Predictions of a model fitted to DFT for possibly hypothetical materials

With ML-r²SCAN, we obtain for Al and Mg on each other's sites in MgAlTiN3 in Cc (charge: 0) an energy to exchange two nearby atoms of 0.45 eV. With ML-r²SCAN, we obtain for a single Cu ↔ Pt site swap in PtCu2Y2Sr3O10 in C2/m (charge: 0) an energy to exchange two nearby atoms of 1.27 eV. Calculations on a single Y ↔ Ru site swap in RuY2O7 in Cmcm (charge: 0) with ML-r2SCAN+U yield an energy to exchange two nearby atoms of 2.30 eV. With ML-r²SCAN, we obtain for a single In ↔ Si site swap in InHfSi in Pnma (charge: 0) an energy to exchange two nearby atoms of 0.93 eV. With ML-r²SCAN, we obtain for a single Sr ↔ Ge site swap in Al5SrBa4Ge in P-6m2 (charge: 0) an energy to exchange two nearby atoms of 2.80 eV. Calculations on a single Ge ↔ Se site swap in Ge3Se5 in P-3m1 (charge: 0) with ML-r²SCAN yield an energy to exchange two nearby atoms of 1.67 eV. With ML-r2SCAN+rVV10, we obtain for a single Tl ↔ Pa site swap in PaTl2Br6 in P42/mnm (charge: 0) an energy to exchange two nearby atoms of 2.29 eV. Calculations on a single Y ↔ Pd site swap in Pd2Y3Li in Fd-3m (charge: 0) with ML-r²SCAN yield an energy to exchange two nearby atoms of 2.29 eV. Calculations on a single O ↔ Ta site swap in Ta2Ba2O7 in I4/mmm (charge: 0) with ML-r²SCAN yield an energy to exchange two nearby atoms of 10.35 eV. With ML-r²SCAN, we obtain for a single Cu ↔ Ti site swap in CuRh6Ti5 in Immm (charge: 0) an energy to exchange two nearby atoms of 0.23 eV. Calculations on a single Cu ↔ Sn site swap in SnCu in P63/mmc (charge: 0) with ML-r²SCAN yield an energy to exchange two nearby atoms of 2.03 eV. With ML-r2SCAN+rVV10, we obtain for a single Be ↔ Hg site swap in Be8Zn3HgSe12 in Cm (charge: 0) an energy to exchange two nearby atoms of -0.18 eV. With ML-r²SCAN, we obtain for a single Zr ↔ As site swap in Zr5AsS4 in Immm (charge: 0) an energy to exchange two nearby atoms of 4.02 eV. With ML-r²SCAN, we obtain for a single Ni ↔ Au site swap in Au10NiZn3Sr in Pm-3m (charge: 0) an energy to exchange two nearby atoms of 0.15 eV. With ML-r²SCAN, we obtain for a single Y ↔ Hf site swap in HfY2N2 in Immm (charge: 0) an energy to exchange two nearby atoms of 0.76 eV. With ML-r2SCAN+rVV10, we obtain for Sr and Ga on each other's sites in Sr3Ga2P4 in C2/c (charge: 0) an energy to exchange two nearby atoms of 3.37 eV. With ML-r²SCAN, we obtain for a single Co ↔ Si site swap in cobalt disilicide in P4/mmm (charge: 0) an energy to exchange two nearby atoms of 2.86 eV. Calculations on a single In ↔ P site swap in BiIn3NbP9 in P-4m2 (charge: 0) with ML-r²SCAN yield an energy to exchange two nearby atoms of 1.50 eV. Calculations on a single La ↔ Co site swap in Co2La2O5 in Pnma (charge: 0) with ML-r2SCAN+U yield an energy to exchange two nearby atoms of 2.25 eV. Calculations on In and C on each other's sites in C2InN in P63/mmc (charge: 0) with ML-r²SCAN yield an energy to exchange two nearby atoms of 4.89 eV. Calculations on Ga and Zn on each other's sites in Zn4InGaO7 in P63/mmc (charge: 0) with ML-r²SCAN yield an energy to exchange two nearby atoms of -0.15 eV. With ML-r²SCAN, we obtain for Au and In on each other's sites in LaAuIn in Pnma (charge: 0) an energy to exchange two nearby atoms of 0.46 eV. With ML-r²SCAN, we obtain for Ge and Si on each other's sites in GeSi2 in Fm-3m (charge: 0) an energy to exchange two nearby atoms of -0.03 eV. Calculations on a single Sc ↔ La site swap in ScLaC2 in P-1 (charge: 0) with ML-r²SCAN yield an energy to exchange two nearby atoms of 1.39 eV.